Estimated by a model fitted to DFT

- I4/mmm WSi2(001) on Pnnm RuAs2(101): estimated r2SCAN+rVV10 (remark: this method failed a lab check: work of separation) work of separation 3.16 J/m²
- LaSb(100) [Fm-3m]/CoSi2(111) [Fm-3m] stack: estimated r2SCAN+rVV10 work of separation 1.6 J/m²
- Cu(100) [Fm-3m]/PtCoO2(11-20) [R-3m] stack: estimated r2SCAN+rVV10 work of separation 2.35 J/m²
- Nb3B4(001) [Immm]/AgYTe2(100) [P-421m] stack: estimated r2SCAN+rVV10 (remark: this method failed a lab check: work of separation) work of separation 1.92 J/m²
- Sr(001)/N-terminated Ta2N(0001) interface: estimated r2SCAN+rVV10 (remark: this method has passed no lab check, and failed one on pairs that react) work of separation 1.84 J/m²
- P63/mmc Tc(0001) on P42/mnm ZnF2(100): estimated r2SCAN+rVV10 (remark: this method failed a lab check: work of separation) work of separation 1.03 J/m²
- Pt2Te3(0001) [R-3m]/Pt3Te4(0001) [R-3m] stack: estimated r2SCAN+rVV10 work of separation 0.55 J/m²
- V5Si3(100) [I4/mcm]/Cu(100) [Fm-3m] stack: estimated r2SCAN+rVV10 work of separation 3.61 J/m²
- W(110)/VN(001) interface: estimated r2SCAN+rVV10 (remark: this method has passed no lab check, and failed one on pairs that react) work of separation 2.9 J/m²
- NbAs(001) [I41md]/Ta2B(101) [I4/mcm] stack: estimated r2SCAN+rVV10 work of separation 4.47 J/m²
- NbO(100) [Pm-3m]/PrCd(100) [Pm-3m] stack: estimated r2SCAN+rVV10 work of separation 2.57 J/m²
- Ta5Si3(110) [I4/mcm]/InTe(110) [Fm-3m] stack: estimated r2SCAN+rVV10 work of separation 2.35 J/m²
- Ca(111) [Fm-3m]/LuPd(100) [Pm-3m] stack: estimated r2SCAN+rVV10 work of separation 2.43 J/m²
- Pm-3m SmRh(110) on R-3c Al2O3(01-12): estimated r2SCAN+rVV10 (remark: this method failed a lab check: work of separation) work of separation 1.9 J/m²
- Ir(111)/YAlO3(001) interface: estimated r2SCAN+rVV10 (remark: this method failed a lab check: a work of adhesion's change between two substrates) work of separation 1.59 J/m²
- HfTe2(0001) [P-3m1]/InSe(0001) [R3m] stack: estimated r2SCAN+rVV10 (remark: this method failed a lab check: work of separation) work of separation 0.27 J/m²